Estimates for ideal, clean interfaces

film of PtTe(0001) [R-3m] on Rb2PtCl6(110) [Fm-3m] by ML-r2SCAN+rVV10 (remark: this method failed a lab check: work of separation) -> interface separation energy 0.2 J/m^2
film of ZnF2(100) [P42/mnm] on RuSi(100) [P213] by ML-r2SCAN+rVV10 -> interface separation energy 0.8 J/m^2
I-42d CuInS2(101) on P-3m1 MgCl2(0001) by ML-r2SCAN+rVV10 -> interface separation energy 0.2 J/m^2
R-3m BaGeF6(10-10) on I-42d SiO2(100) by ML-r2SCAN+rVV10 -> interface separation energy 1.4 J/m^2
film of ScF3(110) [Pm-3m] on SrTiO3(100) [Pm-3m] by ML-r2SCAN+rVV10 -> interface separation energy 0.8 J/m^2
F-43m ZrCoBi(110) on Fm-3m Xe(110) by ML-r2SCAN+rVV10 -> interface separation energy 0.3 J/m^2
film of ScAl3(100) [Pm-3m] on PmPo(100) [Fm-3m] by ML-r2SCAN+rVV10 -> interface separation energy 1.3 J/m^2
film of BaO2(001) [I4/mmm] on Sb2S3(100) [Pnma] by ML-r2SCAN+rVV10 -> interface separation energy 0.3 J/m^2